Predictions of a model fitted to DFT for possibly hypothetical materials (not calculations):

| compound | functional | remark | formation energy relative to the pure elements [eV atom⁻¹] |
|---|---|---|---|
| melt-quenched amorphous B<sub>2</sub>O<sub>3</sub>–Lu<sub>2</sub>O<sub>3</sub>–GeO<sub>2</sub> (49.1 mol% B<sub>2</sub>O<sub>3</sub>, 36.1 mol% Lu<sub>2</sub>O<sub>3</sub>, 14.8 mol% GeO<sub>2</sub>) | ML-r2SCAN+rVV10 | a learned potential made the glass | -2.98 |
| melt-quenched amorphous Al<sub>0.79</sub>Zr<sub>0.21</sub>O<sub>1.27</sub>N<sub>0.22</sub> | ML-r2SCAN+rVV10 | a learned potential made the glass | -2.99 |
| melt-quenched amorphous SrO–Nb<sub>2</sub>O<sub>5</sub> (93.6 mol% SrO, 6.4 mol% Nb<sub>2</sub>O<sub>5</sub>) | ML-r2SCAN+rVV10 | a learned potential made the glass | -3.00 |
| melt-quenched amorphous SiO<sub>2</sub>–La<sub>2</sub>O<sub>3</sub>–BaO (76.8 mol% SiO<sub>2</sub>, 8.1 mol% La<sub>2</sub>O<sub>3</sub>, 15.1 mol% BaO) | ML-r2SCAN+rVV10 | a learned potential made the glass | -3.17 |